Predictions of a model fitted to DFT for possibly hypothetical materials

Calculations on CaAuSn2 [P21/m] with ML-DFT-r2SCAN yield an elastic constant (C44) of 25.3 GPa.
Calculations on CaAl₃Zn₃Si₂C₄ [I4̄m2] with ML-DFT-r2SCAN yield a rms Fermi velocity of 6.66 ×10⁵ m/s.
With ML-r2SCAN+rVV10, we obtain for the fcc Au(111)/hexagonal Ru(101̄0) interface a contact potential of 0.40 eV.
With ML-DFT-r2SCAN, we obtain for Ge₃(NO₄)F₃ [P1] a vibrational free energy (100 K) of 69.6 meV/atom.
With ML-DFT-r2SCAN, we obtain for CaMg₁₀Al₂ [Fmmm] a Poisson ratio of 0.225.
With ML-DFT-r2SCAN, we obtain for BaFe₃O₄ [P6̄2c] a distance to the next conduction band of 0.33 eV.
Calculations on WBe₂C₂ [P3̄m1] with ML-DFT-r2SCAN yield a resistivity times mean free path along worst axis of 50.1 ×10⁻¹⁶ Ω m².
Calculations on Zr₆ZnRh₂ [C2/m] with ML-DFT-r2SCAN yield a rms Fermi velocity of 3.22 ×10⁵ m/s.
Calculations on Ag₃Rh [P6₃cm] with ML-DFT-r2SCAN yield a colour CIELAB (L*) of 84.4.
With ML-DFT-r2SCAN, we obtain for Ba₂LaIrO₆ [R3̄] a states at Fermi level of 0.276 per eV per atom.
With ML-DFT-HSE06, we obtain for SnTm2Se4 [Pnma] (remark: 4f levels left out) a predicted least direct gap with spin-orbit coupling of 2.22 eV.
Calculations on P-4m2 Ga2AsP(100) [zincblende (110)] on R-3m RbErO2(10-14), fit 2 with ML-r2SCAN+rVV10 yield a shortest distance across of 1.89 Å.
With ML-r2SCAN+rVV10, we obtain for Pb₈O₇ [P3̄m1] an elastic constant (C12) of 28 GPa.
Calculations on Mn₃O [Cmme] with ML-r2SCAN+rVV10 yield a resistivity times mean free path along best axis of 12.9 ×10⁻¹⁶ Ω m².
With ML-r2SCAN+rVV10 shifted to the HSE06 gap, we obtain for Tl₃Bi₂F₉ [P321] an onset of direct absorption at 1 per μm of 5.06 eV.
Calculations on FrYb(BH₄)₄ [C2/c] with ML-r2SCAN shifted to the HSE06 gap yield a predicted onset above band gap of 0.002 eV.
Calculations on Ca2Pt4Mn3 [I-4m2] with ML-DFT-r2SCAN yield a wavelength (dip in reflectance) of 527 nm.
Calculations on I41/amd YSi2(001) on I-42d CuInSe2(110), fit 2 with ML-r2SCAN+rVV10 yield a shortest distance across of 2.30 Å.
Calculations on Y₂MgIr₃As₄ [P4̄m2] with ML-DFT-r2SCAN yield an elastic constant (C11) of 178 GPa.
Calculations on Cs₈Al₂O₇ [P3̄1m] with ML-r2SCAN+rVV10 shifted to the HSE06 gap yield an onset of direct absorption at 1 per μm of 3.78 eV.
Calculations on SnSe₃ [R3̄m] with ML-DFT-r2SCAN yield an isochoric specific heat at 298 K of 0.270 J/(g K).
With ML-r2SCAN shifted to the HSE06 gap, we obtain for SrAgScS3 [Cmcm] a predicted onset above band gap of 0.342 eV.
With ML-DFT-r2SCAN, we obtain for Mg₃Pd₂Al₄ [P1] an interband ε2 (0.5 eV) of 87.
Calculations on Bi₁₀O₁₂(SO₄)₃ [C2] with ML-DFT-r2SCAN yield an ionic permittivity of 27.9.